Machine-learning estimates, not calculations

surrogate HSE06 predicts that interstitial C adjacent to the B-on-Be substitution in wurtzite BeO in P63mc (remark: shallow levels aren't counted) has a transition level above valence band (+2/+1) of 2.95 eV. ML-estimated HSE06 predicts that a single W atom replacing Zr in the first coordination shell of the Si-on-Zr substitution in monoclinic ZrO2 (remark: shallow levels aren't counted) has a transition level above valence band (+3/+2) of 0.34 eV. ML-estimated HSE06 gives C occupying one N site and the Na_Si substitutional defect on neighbouring sites in sinoite (Si2N2O) (remark: shallow levels aren't counted) a thermodynamic charge transition level (-3/-4) from the valence band of 4.79 eV. estimated HSE06 gives the As_Si-Hf_Si complex in α-quartz SiO2 (remark: shallow levels aren't counted) a E(+1/-1) − E_VBM of 4.12 eV.